Output of a DFT surrogate for possibly hypothetical materials (not calculations)

[ML-r2SCAN meta-GGA] amorphous Ta0.42Si0.32La0.17Al0.09Ox (remark: a learned potential made the glass): static relative permittivity = 12.3
[ML-r²SCAN with HSE06's shift] amorphous Zn–As–Te–S (40 at.% Zn, 13 at.% As, 27 at.% Te and 20 at.% S) (remark: a learned potential made the glass; this method failed a lab check): estimated E_Tauc = 1.44 eV